Room-temperature ML-estimated direct gap of La0.95Bi1.05S3: 1.03 electronvolts